Output of a DFT surrogate for known or invented materials (not first-principles results)

[ML-r²SCAN] Na2Ga4Th4N5 (No. 164): predicted electronic band gap = 0.0 eV
[ML-r²SCANh] Fe3SiGeO10 (C2/c): predicted electronic band gap = 1.5 eV
[ML-r²SCAN+rVV10] CTeS (No. 12): predicted electronic band gap = 0.1 eV
[ML-r²SCAN] BaLaMg2Cu2Pt6 (No. 35): predicted electronic band gap = 0.0 eV